ML-r2SCAN meta-GGA predicts that Ac5Pd2 (C2/c, no. 15) has a predicted band gap of 0.0 eV.
ML-r2SCAN meta-GGA gives Li39Nb8O32 (P2/c, no. 13) a shear modulus of 71 GPa.
ML-r2SCAN with HSE06 band edges predicts that Rh2Sn deposited on InP(100) (remark: this method failed a lab check) has an electron barrier of 0.4 eV.
ML-r2SCAN+D3 predicts that amorphous Ge12Te88 (remark: a learned potential made the glass) has a formation energy of 0.1 eV/atom.
ML-r2SCAN meta-GGA predicts that amorphous As52La48 oxide (remark: a learned potential made the glass) has a predicted gap with tail states of 3.8 eV.
an ML model of a dielectric-dependent hybrid with spin–orbit coupling gives K0.5Na0.5TaO3/K0.5Ag0.5TaO3, (001) orientation, at the in-plane lattice constant of LaLuO3 (remark: this method failed a lab check) a hole barrier from the first layer into the second of -0.1 eV.
ML-r2SCAN meta-GGA predicts that a film of crystalline TiN on a-Al2O3, with 4.5 interfacial O atoms per nm² (remark: a learned potential made the glass; this method failed a lab check) has an effective work function of 5.4 eV.
ML-r2SCAN+rVV10 with HSE06 band edges predicts that Fe3O4(110) on a Bi2GeO5(100) substrate (remark: this method failed a lab check) has an electron barrier of 0.6 eV.
ML-r2SCAN and r2SCAN+rVV10 gives Ba6PoSe3S2 (C2/m, no. 12) a static dielectric constant of 13.
ML-r2SCAN meta-GGA predicts that the (210) surface plane of LiPdIn2 (Fm-3m, no. 225) has a work function of 3.8 eV.
ML-r2SCAN+rVV10 predicts that Nb2GeH8Cl2F4 (P1, no. 1) has a hole mass of 4 m_e.
ML-DD-RSH-CAM gives Br_Se in CaSe (Fm-3m, no. 225) (remark: further charges may be stable) a transition level above valence band (+1/0) of 3.4 eV.
ML-r2SCAN meta-GGA gives Co64B23Sc13 metallic glass (remark: a learned potential made the glass; the modulus is about 15% above a fully relaxed glass's) a Young's modulus of 159 GPa.
ML-r2SCAN meta-GGA predicts that the Ga_Sb + Sb_Ga antisite pair in Sr4GaSbO8 (Cmmm, no. 65) (charge: 0) has an energy to exchange two nearby atoms of 0.6 eV.
ML-RPBE predicts that the (10-110) surface plane of Sc2Ta2NbC5 (R3m, no. 160) has an adsorption energy of C by RPBE of 2.4 eV.
ML-r2SCAN on a learned potential's paths predicts that nitrogen vacancy (Va_N) diffusion in ZrVN2 (P4/mmm, no. 123) (path: the easiest) has a migration barrier of 2.3 eV.
ML-r2SCAN+U predicts that AcCr3B2Au2O12 (R32, no. 155) has an electron effective mass of 2.4 electron masses.
ML-r2SCAN meta-GGA gives AuSn deposited on AlGaN2(000-1) an interface energy of 1.7 J/m².
ML-r2SCAN+rVV10 predicts that PbI2 monolayer/Ag(100) has a unrelaxed work of separation of 0.4 J/m².
ML-r2SCAN+rVV10 with HSE06 band edges predicts that WSSe monolayer (S side down)/Zn(0001) (remark: this method failed a lab check) has an electron barrier of 0.4 eV.
ML-r2SCAN meta-GGA gives Ba4Sr2In6O15 (R32) a static dielectric constant of 21.
ML-r2SCAN+rVV10 predicts that K2Na3Hg2I3Br6 (C2/c, no. 15) has a formation energy of -1.3 eV per atom.
ML-HSE06 hybrid DFT gives Sc2W4O15 (P2_1, no. 4) a predicted band gap of 4.9 eV.
ML-r2SCAN meta-GGA predicts that YCo2Ni2Ge2C2 (Pnma, no. 62) has a predicted band gap of 0.0 eV.
ML-r2SCAN meta-GGA gives Co and Hg on each other's sites in HgCo5O6 (C2/m) (charge: 0) an energy to exchange two nearby atoms of 0.7 eV.
ML-r2SCAN meta-GGA gives neutral Va_N in Ti2Ge2Nb2N3 (P-3m1, no. 164) (N-rich growth conditions) a formation energy of 2.1 eV.
ML-r2SCAN meta-GGA predicts that amorphous Ir38Si34Ti28 oxide (remark: a learned potential made the glass) has a static dielectric constant of 11.
ML-r2SCAN0 predicts that PdSi29N40 (P1, no. 1) has a formation energy of -1.2 eV per atom.
ML-r2SCAN meta-GGA predicts that Sc3Ru2PdCa3 (P-62m, no. 189) has a plasma frequency of 2.6 eV.
ML-r2SCAN with HSE06 band edges predicts that ScCo deposited on Si(110) (remark: this method failed a lab check) has an electron barrier of 0.3 eV.
ML-HSE06 with spin-orbit coupling where it matters, averaged at 300 K, over all directions gives SrCa2Pb4O7 (C2/m, no. 12) (carriers: holes) a mean hole mass in HSE06 of 1.2 mₑ.
ML-r2SCAN meta-GGA gives LaCu7Zn5 (C2/m, no. 12) a predicted band gap of 0.0 eV.